Estimates, from a fitted model

ML-estimated bandgap [electronvolts]:
Mg5Eu3S9F: 2.10
AlIO (P4/nmm, No. 129): 4.77
Na2ZnGeS4: 3.22
CuGa0.07La0.93Se2: 1.63
TlGaSe6Ge2: 2.04
MoBr2.88Cl0.12: 2.16
Sr3Ge2Te5: 1.04
CsGeCl1.75Br1.25: 2.85